crystal	space group	case	functional	remark	result
Bi2O3	Pccn	aluminum atom occupying a bismuth lattice site, in the growth that favours it most	ML-r2SCAN with HSE06 band edges	further charges may be stable	formation energy (E_F = E_g/2) 1.70 eV
RbBa2US5	Immm	antisite sulfur on the rubidium sublattice, in the growth that favours it most	ML-r2SCAN+rVV10 with HSE06 band edges	further charges may be stable	formation energy (E_F = E_g/2) 1.14 eV
AlTaO4	Pbcn	Mn on Al's site	an ML model of the study of a defect (r2SCAN, against HSE06's band edges)	further charges may be stable	defect formation energy E_f (E_F at midgap, most favorable chemical potentials) 0.18 eV
Ag3Bi2Ge3P6	I-43m	oxygen atom occupying a phosphorus lattice site, in the growth that favours it most	ML-r2SCAN with HSE06 band edges	further charges may be stable	formation energy (E_F = E_g/2) 2.20 eV
Na2AuSb	Cmcm	calcium atom occupying a sodium lattice site, in the growth that favours it most	ML-r2SCAN+rVV10 with HSE06 band edges	further charges may be stable	formation energy (E_F = E_g/2) 0.19 eV
MgSnAs2	I-42d	Sb on Sn's site, in the growth that favours it most	ML-r2SCAN+rVV10 with HSE06 band edges	further charges may be stable	formation energy (E_F = E_g/2) 0.66 eV
Cu3TaS4	Pmn21	platinum atom occupying a sulfur lattice site	an ML model of the study of a defect (r2SCAN, against HSE06's band edges)	further charges may be stable	defect formation energy E_f (E_F at midgap, most favorable chemical potentials) 2.62 eV
As2TeSe2	Pmn21	lithium atom occupying an arsenic lattice site, in the growth that favours it most	ML-r2SCAN+rVV10 with HSE06 band edges	further charges may be stable	formation energy (E_F = E_g/2) 0.49 eV
MgHg2S3	Imm2	lithium atom occupying a mercury lattice site	an ML model of the study of a defect (r2SCAN+rVV10, against HSE06's band edges, with one trapped carrier's self-interaction removed)	further charges may be stable	defect formation energy E_f (E_F at midgap, most favorable chemical potentials) 0.33 eV
Ca2AgBiS4	Fmm2	gadolinium atom occupying a silver lattice site, in the growth that favours it most	ML-r2SCAN with HSE06 band edges	further charges may be stable	formation energy (E_F = E_g/2) 0.21 eV
InAs3P4Se9S3	I-42d	antisite selenium on the indium sublattice, in the growth that favours it most	ML-r2SCAN+rVV10 with HSE06 band edges	further charges may be stable	formation energy (E_F = E_g/2) 0.92 eV
AlN	F-43m	Fe on Al's site	an ML model of the study of a defect (r2SCAN, against HSE06's band edges)	further charges may be stable	defect formation energy E_f (E_F at midgap, most favorable chemical potentials) 1.44 eV